# Predictions of a model fitted to DFT for known or invented materials (not calculations)

Crystal & Space group & Functional & Imaginary part of the interband dielectric function at 0.5 eV \\
\hline
LaVB4 & P6/mmm & ML-r2SCAN & 45.1 \\
Ni5BeGeSi & Amm2, #38 & ML-r2SCAN & 59 \\
TmCoC2 & Amm2, #38 & ML-r2SCAN & 14.1 \\
Al6Fe2SiIr3 & P3m1, #156 & ML-r2SCAN & 39.2 \\
Zr8Rh3Ga & P4/mmm, #123 & ML-r2SCAN & 74 \\
SrIn5 & P6/mmm, #191 & ML-r2SCAN & 118 \\
Ti6AuP2Se3 & C2/m, #12 & ML-r2SCAN & 63 \\
LaRh2Si2 & I4/mmm, #139 & ML-r2SCAN & 40.3 \\
LuAl2 & Imma, #74 & ML-r2SCAN & 52 \\
Ta3Fe5 & Immm, #71 & ML-r2SCAN & 69 \\
UAs & P-6m2 & ML-r2SCAN & 23.6 \\
Mg2MoB6 & P6/mmm, #191 & ML-r2SCAN & 14.4 \\
Ti2AuPt2 & P4/mbm, #127 & ML-r2SCAN & 61 \\
In5Si4Sn7Ir5 & P-3m1, #164 & ML-r2SCAN & 62 \\
Hf3NiGaAuAl3 & P-6, #174 & ML-r2SCAN & 37.2 \\
Ba2NiAg & P4/mmm, #123 & ML-r2SCAN & 13.8 \\
Y3Mg3Ir2Au & P-62m, #189 & ML-r2SCAN & 78 \\
HfZr2Ge5Ru12 & I4_1/a, #88 & ML-r2SCAN & 66 \\
CaFe5SbAs & P63mc & ML-r2SCAN & 49 \\
Li2CeB12 & I4/mmm & ML-r2SCAN & 15.1 \\
Hf5Zr5GaSb2As4 & Cmce, #64 & ML-r2SCAN & 61 \\
SiSn & P6/mmm, #191 & ML-r2SCAN & 27.3 \\
Zn6Sb2N & Fm-3m, #225 & ML-r2SCAN & 28.9 \\
Ti2InGa2FeAg7 & P31m, #157 & ML-r2SCAN & 79 \\
Ba7Na2SrSi4Sb12Pd14 & C2/c, #15 & ML-r2SCAN & 48 \\
Sr2CuPt & P63/mmc & ML-r²SCAN+rVV10 & 33.1 \\
Sc4AgMn3 & C2/m, #12 & ML-r2SCAN & 64 \\
Hf8Al5Ge2Ir4Os & R32, #155 & ML-r2SCAN & 33.3 \\
Ba2MgAg6Al & R-3m, #166 & ML-r2SCAN & 78 \\
HfTi3C2Se2 & P3m1 & ML-r2SCAN & 57 \\
Ni4ZnGa3 & P4/mmm & ML-r2SCAN & 16.5 \\
TiCa2 & Fd-3m, #227 & ML-r2SCAN & 54 \\